# Machine-learning estimates for real and hypothetical materials

When Sn$_3$CeMgS$_6$ [R-3c] is calculated with ML-HSE, the predicted band gap is 0.86 eV.
We ran ML-HSE on IrScTe2 [R3m] and found that its predicted band gap is 0.00 eV.
When TaCr$_2$CdAg$_3$S$_{11}$ [I-42m] is calculated with ML-HSE, the predicted band gap is 1.15 eV.
We ran ML-HSE on Ni$_2$N$_3$O$_3$F$_7$ [P1] and found that its predicted band gap is 2.74 eV.
We ran ML-HSE on La7ZnP2 [P4/mbm] and found that its predicted band gap is 0.00 eV.
We ran ML-HSE on RaSnO3 [R-3m] and found that its predicted band gap is 3.25 eV.
When Hf$_2$Si$_3$GeO$_{12}$ [Cmm2] is calculated with ML-HSE, the predicted band gap is 5.80 eV.
We ran ML-HSE on ordered Sc$_{0.25}$Al$_{0.75}$N [P3m1] and found that its predicted band gap is 4.66 eV.
When MgBeSe2 [I-42d] is calculated with ML-DD-r2SCANH with spin-orbit coupling, the predicted band gap is 4.35 eV.
We ran ML-DD-r2SCANH with spin-orbit coupling on CuBTeS [Cc] and found that its predicted band gap is 1.80 eV.
We ran ML-HSE on Cr$_2$Si$_3$O$_{12}$ [P-3] and found that its predicted band gap is 2.83 eV.
When Li2TcBr6 [R-3] is calculated with ML-HSE, the predicted band gap is 2.59 eV.
When Na$_2$Ca$_3$PuS$_6$ [C2/m] is calculated with an ML model of an optimally tuned hybrid with spin-orbit coupling, the predicted band gap is 2.49 eV.
When Na$_2$SmTiF$_9$ [P-31m] is calculated with ML-HSE (remark: 4f levels left out), the predicted band gap is 6.80 eV.
When aluminum fluoride [R-3c] is calculated with ML-HSE, the predicted band gap is 10.35 eV.
We ran ML-HSE on Sr$_3$V$_4$O$_{12}$F$_2$ [P-3] and found that its predicted band gap is 4.54 eV.
We ran ML-HSE on RbLaIn$_4$I$_8$ [P321] and found that its predicted band gap is 2.74 eV.
When CoTe$_3$ [P4/mmm] is calculated with ML-HSE, the predicted band gap is 0.00 eV.
We ran ML-HSE06 with spin-orbit coupling on germanium monosulfide [Cmc2$_1$] and found that its predicted band gap is 1.37 eV.
When Ti2GeWN6 [Pna21] is calculated with ML-HSE, the predicted band gap is 1.95 eV.
When NaGaGe [P4/nmm] is calculated with ML-HSE, the predicted band gap is 0.00 eV.
We ran ML-HSE on monocalcium aluminate [P3m1] and found that its predicted band gap is 5.39 eV.
When YMgInS$_4$ [P-3] is calculated with ML-HSE, the predicted band gap is 2.80 eV.
We ran ML-HSE on In2Te3O12 [P-1] and found that its predicted band gap is 2.84 eV.
When K$_2$SrNpS$_4$ [Fm-3m] is calculated with ML-HSE, the predicted band gap is 2.55 eV.
When Ca$_3$GeS$_4$ [I4$_1$/amd] is calculated with ML-GW (G0W0 from r2SCAN), the predicted band gap is 2.06 eV.
When ordered Mg$_{0.5}$Cd$_{0.5}$Se [Pmc2$_1$] is calculated with ML-HSE, the predicted band gap is 2.55 eV.
We ran ML-DD-RSH-CAM with spin-orbit coupling on CsRbSeO$_3$ [P-3m1] and found that its predicted band gap is 8.09 eV.
When Al$_3$Ga$_3$Te$_{10}$Au$_2$ [P2$_1$3] is calculated with ML-HSE, the predicted band gap is 1.71 eV.
We ran ML-HSE on Sc$_2$AlCrO$_6$ [R3] and found that its predicted band gap is 4.95 eV.
When BaBeSi$_2$S$_6$ [I4/mcm] is calculated with ML-HSE, the predicted band gap is 3.95 eV.
When Zn$_3$TeS$_2$ [Fdd2] is calculated with ML-HSE, the predicted band gap is 2.62 eV.